Machine-learning estimates, not calculations

| formula | case | method | remark | transition level above valence band (0/-1) [eV] |
|---|---|---|---|---|
| monoclinic HfO2 | B_Hf-Ta_Hf pair | estimated HSE06 | shallow levels aren't counted | 4.78 |